Surrogate-model predictions

zircon-type ZrSiO4, vanadium diffusing interstitially, q = +2 by surrogate r2SCAN -> migration barrier 0.91 eV
TaC (space group Fm-3m), substitutional Nb on the C sublattice diffusing with a C vacancy, rock-salt by estimated r2SCAN -> migration enthalpy 6.01 eV
fluorite CaF2, Pd on interstitial sites carrying total charge 0 by ML-r2SCAN -> migration enthalpy 0.87 eV
fluorite-type CoSi2, Ag(Si) diffusing via V(Si) by ML-predicted r2SCAN -> long-range migration barrier 1.78 eV
bcc Mo, vacancy-assisted Ba on Mo sites (with V_Mo) by estimated r2SCAN -> migration enthalpy 1.97 eV
Rh (space group Fm-3m), O hopping via vacancies, fcc, on Rh's site, paired with a vacancy of Rh by ML-predicted r2SCAN -> migration energy 1.21 eV
GeO2, mobile interstitial B in charge state +3, rutile by estimated r2SCAN -> long-range migration barrier 1.01 eV
ZnO (space group P63mc), C substituting O and migrating via a O vacancy in the -2 charge state, wurtzite by ML-estimated HSE06 -> migration barrier 2.87 eV
ZrO2, Sc interstitial in the +3 charge state, monoclinic by ML-HSE06 -> migration energy 2.28 eV
AlN (space group P63mc), migration of interstitial arsenic, wurtzite, charge +1 by ML-r2SCAN -> migration barrier 0.96 eV
In0.5Ga0.5As, with In and Ga in alternate (001) planes (the real alloy is mostly random), diffusing Lu interstitials in charge state +3 by estimated HSE06 -> rate-limiting migration barrier 1.4 eV
SiC (space group F-43m), Hf hopping via vacancies, 3C, on Si's site, paired with a vacancy of Si, charge -1 by surrogate HSE06 -> migration energy 4.42 eV
Ir (space group Fm-3m), He(i), fcc by estimated r2SCAN -> hopping barrier for long-range diffusion 0.37 eV
LiTaO3 (space group R3c), Se_O with a neighbouring V_O [+2], rhombohedral by ML-predicted r2SCAN -> kinetic barrier to long-range diffusion 2.43 eV
SnO (space group P4/nmm), Ta migration by the interstitial mechanism, tetragonal, charge +5 by ML-HSE06 -> migration barrier 1.48 eV
SiO2 (space group P3221), Hf_int carrying total charge 0, α-quartz by ML-predicted HSE06 -> energy barrier for diffusion (excluding formation) 1.52 eV
monoclinic HfO2, Ru(i) in charge state +4 by ML-r2SCAN -> hopping barrier for long-range diffusion 3.21 eV
MgO (space group Fm-3m), substitutional Na on the Mg sublattice diffusing with a Mg vacancy with charge -3, rock-salt by estimated r2SCAN -> diffusion barrier 2.04 eV
Ge (space group Fd-3m), migration of interstitial ruthenium, diamond-cubic, charge +1 by surrogate r2SCAN -> migration enthalpy 0.55 eV
Ga2O3 (space group C2/m), Co(i) in the +2 charge state, β-phase by ML-predicted r2SCAN -> long-range migration barrier 0.27 eV
ZnTe (space group F-43m), Mo_Zn + V_Zn complex in the -2 charge state, zinc-blende by surrogate r2SCAN -> migration energy 1.47 eV
TiSi2 (space group Fddd), Ca_Ti-V_Ti pair, C54 by estimated r2SCAN -> migration barrier 3.74 eV